amorphous Mg0.55La0.45O1.225 / an ML model of a learned potential / ρ_mass: 4.8 g/cm3
amorphous Sb11Se41Si19Te29 / an ML model of a learned potential / ρ_mass: 4.3 g/cm3
amorphous Si0.93Mg0.07OxNy (N/(N+O) = 0.16) / an ML model of a learned potential / ρ_mass: 2.4 g/cm3
amorphous As84Sc16 oxide / an ML model of a learned potential / ρ_mass: 3.5 g/cm3
amorphous Si5Ge3Se92 / an ML model of a learned potential / ρ_mass: 3.9 g/cm3
amorphous As21Ge19Se60 / an ML model of a learned potential / ρ_mass: 4.1 g/cm3
amorphous Si0.94Sc0.06OxNy (N/(N+O) = 0.15) / an ML model of a learned potential / ρ_mass: 2.4 g/cm3
amorphous Sc63Si20Mg11Ti6 oxide / an ML model of a learned potential / ρ_mass: 3.5 g/cm3
amorphous As6S17Si8Te69 / an ML model of a learned potential / ρ_mass: 4.9 g/cm3
amorphous La0.58Si0.24Ti0.18O1.71 / an ML model of a learned potential / ρ_mass: 5.2 g/cm3
amorphous Si21Ge8Te71 / an ML model of a learned potential / ρ_mass: 4.6 g/cm3
amorphous As12Ga14Te74 / an ML model of a learned potential / ρ_mass: 5.5 g/cm3
amorphous Si0.5Al0.25Ta0.25O2 / an ML model of a learned potential / ρ_mass: 3.5 g/cm3
amorphous Al0.76Ti0.13Si0.11O1.62 / an ML model of a learned potential / ρ_mass: 3.0 g/cm3
amorphous Al4As42Ge7S41Se6 / an ML model of a learned potential / ρ_mass: 3.4 g/cm3
amorphous Ga9Ge28S45Si18 / an ML model of a learned potential / ρ_mass: 2.9 g/cm3
amorphous Si0.48Sr0.31Ti0.12Ta0.09O1.735 / an ML model of a learned potential / ρ_mass: 3.7 g/cm3
amorphous Al16As25S27Se32 / an ML model of a learned potential / ρ_mass: 3.6 g/cm3
amorphous Si0.45Mg0.31Al0.15Sc0.09OxNy (N/(N+O) = 0.31) / an ML model of a learned potential / ρ_mass: 2.9 g/cm3
amorphous As31Te69 / an ML model of a learned potential / ρ_mass: 5.6 g/cm3
amorphous Mg0.49Si0.32Al0.19O1.415 / an ML model of a learned potential / ρ_mass: 2.7 g/cm3
amorphous Si0.84Mg0.16O1.84 / an ML model of a learned potential / ρ_mass: 2.3 g/cm3
amorphous Mg61Al29Ta10 oxide / an ML model of a learned potential / ρ_mass: 3.8 g/cm3
amorphous As30Ge3S2Te65 / an ML model of a learned potential / ρ_mass: 5.4 g/cm3